ZrSnO4 (Cm), Sn vacancy, in the growth that favours it most by ML-r2SCAN with HSE06 band edges (remark: further charges may be stable) → formation energy with Fermi level at valence band top (charge +2) 5.07 eV
GaP (F-43m), P-on-Ga antisite defect (PGa), in the growth that favours it most by ML-r2SCAN with HSE06 band edges (remark: further charges may be stable) → formation energy with Fermi level at valence band top (charge +2) -0.11 eV
Sm2O2Se (P-3m1), missing Se atom (VSe), in the growth that favours it most by ML-r2SCAN with HSE06 band edges (remark: further charges may be stable) → formation energy with Fermi level at valence band top (charge +2) -3.50 eV
Mg10S9O13 (Pmn21), S on Mg's site, in the growth that favours it most by ML-r2SCAN with HSE06 band edges (remark: further charges may be stable) → formation energy with Fermi level at valence band top (charge +2) 1.77 eV
CaZnAlSbO6 (P4_2/n), substitutional N on the O site (NO), in the growth that favours it most by ML-r2SCAN with HSE06 band edges (remark: further charges may be stable) → formation energy with Fermi level at valence band top (charge +2) 1.32 eV
NaInSb4 (Pnma), native In interstitial (In(i)), in the growth that favours it most by ML-r2SCAN with HSE06 band edges (remark: further charges may be stable) → formation energy with Fermi level at valence band top (charge +2) 1.27 eV
Al2Te5 (C2/m), substitutional O on the Te site (OTe), in the growth that favours it most by ML-r2SCAN+rVV10 with HSE06 band edges (remark: further charges may be stable) → formation energy with Fermi level at valence band top (charge +2) 2.06 eV
La3ZnAlS7 (P6_3), substitutional O on the S site (OS), in the growth that favours it most by ML-r2SCAN with HSE06 band edges (remark: further charges may be stable) → formation energy with Fermi level at valence band top (charge +2) 1.24 eV
AgAlSe2 (I-42d), missing Se atom (VSe), in the growth that favours it most by ML-r2SCAN+rVV10 with HSE06 band edges (remark: further charges may be stable) → formation energy with Fermi level at valence band top (charge +2) 0.82 eV
TlZn2AlAs4 (I-42m), missing Al atom (VAl), in the growth that favours it most by ML-r2SCAN with HSE06 band edges (remark: further charges may be stable) → formation energy with Fermi level at valence band top (charge +2) 1.73 eV
ordered Hg0.125Cd0.875Se (F-43m), Hg-on-Cd antisite defect (HgCd), in the growth that favours it most by ML-r2SCAN+rVV10 with HSE06 band edges (remark: further charges may be stable) → formation energy with Fermi level at valence band top (charge +2) 0.66 eV
BaMoO4 (P4/nmm), substitutional Nb on the Mo site (NbMo), in the growth that favours it most by ML-r2SCAN with HSE06 band edges (remark: further charges may be stable) → formation energy with Fermi level at valence band top (charge +2) 0.19 eV